Machine-learning estimates, not calculations

With ML-HSE, we obtain for a N_O-Fe_i pair in monoclinic HfO2 an Eb (N_O[1−] + Fe_i[2−] ⇌ (N_O-Fe_i)[3−], > 0 is attractive) of -0.09 eV.